Estimated by a model fitted to DFT

| formula | space group | case | functional | remark | result |
|---|---|---|---|---|---|
| monoclinic HfO2 | - | S_O-Y_Hf complex | ML-predicted HSE06 | shallow levels aren't counted | transition level (7+/5+) above Ev 0.54 eV |
| zinc-blende InP | F-43m | As on In's site next to a vacancy of In | estimated HSE06 | shallow levels aren't counted | donor level (+/0) above Ev 0.26 eV |
| GeO2 | P3121 | Mn migration by the interstitial mechanism, α-quartz, charge +4 | surrogate HSE06 | - | migration barrier 0.82 eV |
| wurtzite AlN | P63mc, #186 | N_Al-S_N complex | estimated HSE06 | - | complex binding energy for N_Al′′′ + S_N^{×} → (N_Al-S_N)′′′ (positive if bound) 4.18 eV |
| Si3N4 | P63/m | Fe migration by the interstitial mechanism, β-phase, charge +3 | surrogate r²SCAN | - | migration barrier 0.35 eV |
| 2H-MoS2 | P63/mmc, #194 | Se_S-Cu_i complex | ML-HSE06 | shallow levels aren't counted | acceptor level (0/−) above Ev 1.38 eV |
| α-quartz SiO2 | P3221 | Sc on Si's site next to interstitial Cu | ML-predicted HSE06 | shallow levels aren't counted | donor level (+/0) above Ev 2.48 eV |
| zinc-blende GaSb | F-43m | Ga on Sb's site next to interstitial Cl | ML-estimated HSE06 | - | complex binding energy for EF at midgap (positive if bound) 1.02 eV |
| diamond (C) | - | H_i-N_i complex | ML-estimated HSE06 | - | complex binding energy for H_i^{•} + N_i^{×} → (H_i-N_i)^{•} (positive if bound) 2.8 eV |
| alpha-Al2O3 | R-3c | F on O's site next to Mo on Al's site | ML-estimated HSE06 | - | complex binding energy for F_O^{•} + Mo_Al′′ → (F_O-Mo_Al)′ (positive if bound) 1.76 eV |
| h-BN | P63/mmc | Al on B's site next to Re on B's site | ML-estimated HSE06 | - | complex binding energy for Al_B^{×} + Re_B′ → (Al_B-Re_B)′ (positive if bound) 0.92 eV |
| CSi | F-43m, #216 | Cu_i diffusion, 3C, 2+ charge state | ML-estimated HSE06 | - | migration barrier 1.98 eV |
| SZn | F-43m, #216 | vacancy-mediated aluminum diffusion on the zinc sublattice, zinc-blende, 1- charge state | estimated HSE06 | - | migration barrier 1.64 eV |
| O2Zr | P42/nmc, #137 | vacancy-mediated hafnium diffusion on the zirconium sublattice, tetragonal, 4- charge state | ML-r²SCAN | - | migration barrier 3.27 eV |
| zinc-blende GaAs | F-43m | F on As's site next to N on As's site | surrogate HSE06 | shallow levels aren't counted | donor level (+/0) above Ev 0.67 eV |
| CuAu-I ordered As2GaIn | - | Vac_Ga-K_i complex, ordered alloy | ML-HSE06 | - | complex binding energy for EF at midgap (positive if bound) 1.17 eV |